Estimates, from a fitted model

Columns: ML-estimated bulk modulus [GPa]; ML-estimated coefficient of thermal conductivity [W/mK]; ML-estimated volume per atom [Å³ per atom]; ML-estimated Debye θ [K]
NaIn(SiS3)2 is 31.5 1.37 22.4 270
Ru₁₁S₉ is 168 8.0 15.05 410
CdZn(SiO₃)₂ is 120 3.78 11.20 500
VFe2Ag6C4Cl2O is 69 1.25 16.49 210
P2Pd3O8 is 41.8 6.8 13.41 300
Dy₂TaFe₂ is 93 4.65 19.50 230
Sm₆Ru₆S₂O₂₇ is 137 2.81 12.55 410
BaGd₂Al₂O₇ is 155 2.70 12.27 510
Cs(FeSb₃)₄ is 81 1.84 23.7 280
Ca₄Al₂Sn₃SeO₁₆ is 124 2.17 12.34 490
K₂ZrI₆ is 11.7 0.58 41.4 120
SiTa2.4Hf0.6 (Imma) is 201 15.6 17.02 340
NaI₃ is 8.5 0.56 41.2 100
Sr₂.₉₁Ba₀.₀₉MoVO₈.₅ is 64 1.51 14.82 360
Rh₀.₅₇Os₀.₄₃ is 322 87 13.77 460
CsSn₂Ir (Cmcm) is 33.1 4.57 30.8 150
BaNa2Nb2O7 (C2/c) is 94 1.57 13.54 430
Y₂HgSe₄ is 61 1.27 27.6 190
BaCuAsF is 63 1.81 20.1 260
Al₂CuSe₄ (Fd3̄m) is 69 1.75 21.2 250
Ca₃Bi₂(TiO₄)₃ is 110 1.45 12.52 440
Ti₂S₃ is 88 2.61 17.55 450
LaP₂Pt₂ is 144 14.0 17.45 280
La5Sb4 is 66 1.84 31.9 210
Mg1.2Fe1.8S is 100 3.45 14.31 400
Zn₃Fe₅Ag₆F₂₇ is 66 1.36 13.10 300
Mn₂CuO₆ is 165 6.3 9.61 540
BaZn₃S₄ (Pm3̄) is 58 1.70 22.1 300
Au2Se is 51 2.99 23.3 84
Ti₄Ir₂Se is 190 3.55 15.85 330
SrTiSi₂O₇ is 108 2.50 12.52 550
ErAlO₃ is 211 6.7 10.07 600